Machine-learning estimates, not calculations

Crystal	Theory	Remark	Result
Be(0001)/PdCoO2(01−12)	surrogate r2SCAN+rVV10	this method has passed no lab check, and failed one on pairs that react	work of separation (WoS) 2.85 J m-2
Ni2In3(0001)/PbI2(0001) junction	surrogate r2SCAN+rVV10	this method failed a lab check: work of separation	work of interfacial separation 0.31 J m-2
ScPt3(100)/AgCl(110) junction	surrogate r2SCAN+rVV10	this method failed a lab check: work of separation	work of interfacial separation 1.92 J m-2
P4/nmm InBi(001) on Fm-3m NaI(100)	surrogate r2SCAN+rVV10	this method failed a lab check: work of separation	work of interfacial separation 0.19 J m-2
NbGe2(10-11)/ScTe(10-10) junction	surrogate r2SCAN+rVV10	-	work of interfacial separation 1 J m-2
SrCN2(11-20)/SrAs(10-10) junction	surrogate r2SCAN+rVV10	-	work of interfacial separation 0.79 J m-2
CuAl2(101)/PtAl(100) junction	surrogate r2SCAN+rVV10	-	work of interfacial separation 2.88 J m-2
Ba2ZrO4(001)/InSe(0001) [P-6m2] junction	surrogate r2SCAN+rVV10	-	work of interfacial separation 0.31 J m-2
LiC(011)/Pr2O2Se(01-11) junction	surrogate r2SCAN+rVV10	-	work of interfacial separation 0.72 J m-2
Mg(10-10)/FeRh(110) junction	surrogate r2SCAN+rVV10	-	work of interfacial separation 2.45 J m-2
Cu(110)/MnAs(10-10) junction	surrogate r2SCAN+rVV10	-	work of interfacial separation 2.07 J m-2
Cmcm TiSi2(010) on Pm-3m RbCaF3(100)	surrogate r2SCAN+rVV10	this method failed a lab check: work of separation	work of interfacial separation 1.02 J m-2